Estimates for ideal, clean interfaces

With estimated r2SCAN+rVV10, we obtain for Mo3Si(100) deposited on Ta3Al2C(100) an interfacial work of separation of 5.04 J m-2.

Calculations on cubic La2O3(110) deposited on ilmenite-type CaSnO3(10-14) with estimated r2SCAN+rVV10 yield an interfacial work of separation of 1.42 J m-2.

Calculations on Na2S5(001) deposited on La2Sn2O7(100) with estimated r2SCAN+rVV10 yield an interfacial work of separation of 1.05 J m-2.

With estimated r2SCAN+rVV10, we obtain for Fm-3m Al(110) on R-3m NaTmS2(0001) (remark: this method failed a lab check: work of separation) an interfacial work of separation of 0.6 J m-2.

With estimated r2SCAN+rVV10, we obtain for TiO2(101) [P4_2/mnm] deposited on Na2S(111) an interfacial work of separation of 0.44 J m-2.

With estimated r2SCAN+rVV10, we obtain for the Sc-terminated ScB2(0001) (aluminium diboride type)/Ag(111) interface (remark: this method has passed no lab check, and failed one on pairs that react) an interfacial work of separation of 2.75 J m-2.

Calculations on ScPd3(100) deposited on ZrSe2(0001) with estimated r2SCAN+rVV10 (remark: this method failed a lab check: work of separation) yield an interfacial work of separation of 1.55 J m-2.

Calculations on R-3m KLaO2(10-14) on Fm-3m ZrO2(111) with estimated r2SCAN+rVV10 yield an interfacial work of separation of 0.61 J m-2.

Calculations on Ti5Al2C3(0001) deposited on TcP3(100) with estimated r2SCAN+rVV10 (remark: this method failed a lab check: work of separation) yield an interfacial work of separation of 4.95 J m-2.

With estimated r2SCAN+rVV10, we obtain for I-42m Cu2ZnGeS4(110) on Pn-3m Cu2O(110) an interfacial work of separation of 1.3 J m-2.

Calculations on NbSi2(0001) deposited on TiO(001) with estimated r2SCAN+rVV10 yield an interfacial work of separation of 2.78 J m-2.

Calculations on Pm-3m NdCd(111) on Fm-3m BaS(100) with estimated r2SCAN+rVV10 (remark: this method failed a lab check: work of separation) yield an interfacial work of separation of 0.91 J m-2.